Neural-network predictions for possibly hypothetical materials:

At the ML-r2SCAN+rVV10 level, Pm-3m Ti3AlN(100) on Aem2 Bi2TeO5(100) (remark: this method failed a lab check) shows a work per unit area to separate the interface into two free surfaces of 3.23 J m⁻².